Task: estimate the ML-r2SCAN result for calcium sulfate (space group R-3c).
Answer: optical dielectric constant calculated with r2SCAN 2.49

Task: estimate the ML-HSE06 result for magnesium niobate (space group Pma2).
Answer: ion-clamped dielectric constant 4.63

Q: What does ML-r2SCAN give for SrNdGaO4 (space group Cmcm)?
A: The ion-clamped dielectric constant is 4.10.

Q: What does ML-r2SCAN give for YBiCa2O6 (space group Fdd2)?
A: The ion-clamped dielectric constant is 4.07.

Task: estimate the ML-r2SCAN result for Ta2O2(S2O5)(SO3)2 (space group Pc).
Answer: optical dielectric constant calculated with r2SCAN 3.44

Q: What does ML-r2SCAN and r2SCAN+rVV10 give for Ba2ZnS3 (space group Pnma)?
A: The ion-clamped dielectric constant is 5.03.

Q: What does ML-r2SCAN give for Sc2SiSeS2 (space group Cc)?
A: The optical dielectric constant calculated with r2SCAN is 12.9.

Task: estimate the ML-r2SCAN result for Ag2MgSiS4 (space group Pmn21).
Answer: ion-clamped dielectric constant 5.22

Q: What does ML-r2SCAN give for YBi5Si3MoO18 (space group P1)?
A: The optical dielectric constant calculated with r2SCAN is 4.52.

Q: What does ML-r2SCAN give for CaIF (space group Pna21)?
A: The ion-clamped dielectric constant is 3.28.

Task: estimate the ML-HSE06 result for AgTaCl6 (space group R-3).
Answer: ion-clamped dielectric constant 4.07

Task: estimate the ML-HSE06 result for Sr2Ca2Sb2S (space group I4/mmm).
Answer: ion-clamped dielectric constant 7.88

Task: estimate the ML-r2SCAN result for K2TlGdI6 (space group P21/c).
Answer: optical dielectric constant calculated with r2SCAN 3.64

Q: What does ML-HSE06 give for V3Cu2Ni3BrO12 (space group P63/m)?
A: The ion-clamped dielectric constant is 4.39.

Task: estimate the ML-r2SCAN result for Ge3SeS2 (space group Pnma).
Answer: optical dielectric constant calculated with r2SCAN 11.8

Task: estimate the ML-r2SCAN result for Na2Be2FeH8 (space group Pbam).
Answer: ion-clamped dielectric constant 3.41

Q: What does ML-r2SCAN give for Sn3GeP2N6O16 (space group P21/c)?
A: The optical dielectric constant calculated with r2SCAN is 3.18.

Task: estimate the ML-r2SCAN result for InB2As2P (space group C2221).
Answer: optical dielectric constant calculated with r2SCAN 11.4

Q: What does ML-r2SCAN give for Rb2BaTa2O7 (space group I4/mmm)?
A: The optical dielectric constant calculated with r2SCAN is 4.00.

Q: What does ML-r2SCAN give for K10AmBe2Si8O26 (space group P21/c)?
A: The optical dielectric constant calculated with r2SCAN is 2.65.

Task: estimate the ML-HSE06, on the structure from r2SCAN result for LiBe4N3 (space group P3m1).
Answer: HSE06 electronic dielectric constant 4.21

Q: What does ML-HSE06 give for NdAsO4 (space group I41/a)?
A: The ion-clamped dielectric constant is 3.54.

Q: What does ML-r2SCAN give for Rb2SiAs2 (space group Ibam)?
A: The optical dielectric constant calculated with r2SCAN is 5.46.

Task: estimate the ML-HSE06 result for FeScO3 (space group R-3).
Answer: ion-clamped dielectric constant 4.85